# Values estimated by a neural network (not first-principles results)

Formula; Theory; Remark; Formation energy [eV per atom]
arsenic-tellurium-selenium-sulfur glass (53 at.% As, 7 at.% Te, 23 at.% Se and 17 at.% S); ML-r²SCAN+D3; a learned potential made the glass; 0.02